compound; functional; remark; result
NaF(100) (Fm-3m)/AlInP2(100) (P-4m2) [zincblende (110)] heterointerface; ML-r2SCAN+rVV10 with HSE06 band edges; -; valence band offset of NaF with respect to AlInP2 -5.04 eV
Ba2HfS4(110) (I4/mmm)/Si2N2O(010) (Cmc21) heterointerface; ML-r2SCAN+rVV10 with HSE06 band edges; -; valence band offset of Ba2HfS4 with respect to Si2N2O 0.78 eV
AlInAs2(001) (P-4m2) [zincblende (100)]/BaAu2P4(001) (Fddd) heterointerface; ML-r2SCAN+rVV10 with HSE06 band edges; -; valence band offset of AlInAs2 with respect to BaAu2P4 -0.10 eV
KYS2(10-14) (R-3m)/MoSe2(0001) (P63/mmc) heterointerface; ML-r2SCAN+rVV10 with HSE06 band edges; -; valence band offset of KYS2 with respect to MoSe2 -0.23 eV
AgAlTe2(110) (I-42d)/CaP(10-10) (P-62m) heterointerface; ML-r2SCAN+rVV10 with HSE06 band edges; -; valence band offset of AgAlTe2 with respect to CaP -0.62 eV
BaCO3(101) (Pnma)/AgGaTe2(110) (I-42d) heterointerface; ML-r2SCAN+rVV10 with HSE06 band edges; -; valence band offset of BaCO3 with respect to AgGaTe2 -2.50 eV
TiS3(001) (P21/m)/Ta3N5(110) (Cmcm) heterointerface; ML-r2SCAN+rVV10 with HSE06 band edges; -; valence band offset of TiS3 with respect to Ta3N5 -0.06 eV
XeF4(100) (P21/c)/BaSnO3(100) (Pm-3m) heterointerface; ML-r2SCAN+rVV10 with HSE06 band edges; -; valence band offset of XeF4 with respect to BaSnO3 -1.94 eV
BiPO4(0001) (P3121)/AlInAs2(100) (P-4m2) [zincblende (110)] heterointerface; ML-r2SCAN+rVV10 with HSE06 band edges; -; valence band offset of BiPO4 with respect to AlInAs2 -2.83 eV
SiO2(100) (P41212)/CuGaSe2(110) (I-42d) heterointerface, coincidence cell 2; ML-r2SCAN+rVV10 with HSE06 band edges; -; valence band offset of SiO2 with respect to CuGaSe2 -3.30 eV
SmSI(0001) (R-3m)/InSe(0001) (R3m) heterointerface; ML-r2SCAN+rVV10 with HSE06 band edges; 4f levels left out; valence band offset of SmSI with respect to InSe -1.01 eV
AlAs(110) (F-43m)/KF(100) (Fm-3m) heterointerface; ML-r2SCAN+rVV10 with HSE06 band edges; -; valence band offset of AlAs with respect to KF 3.96 eV
BP(110) (F-43m)/PbTe(100) (Fm-3m) heterointerface; ML-r2SCAN+rVV10 with HSE06 band edges; -; valence band offset of BP with respect to PbTe -0.24 eV
Li2S(110) (Fm-3m)/K2PdCl6(110) (Fm-3m) heterointerface; ML-r2SCAN+rVV10 with HSE06 band edges; -; valence band offset of Li2S with respect to K2PdCl6 1.35 eV
NaAlF4(010) (Cmcm)/RbMnF3(100) (Pm-3m) heterointerface; ML-r2SCAN+rVV10 with HSE06 band edges; -; valence band offset of NaAlF4 with respect to RbMnF3 -3.83 eV
ZnS(111)A (F-43m)/LaVO4(001) (P21/c) heterointerface; ML-r2SCAN+rVV10 with HSE06 band edges; -; valence band offset of ZnS with respect to LaVO4 2.72 eV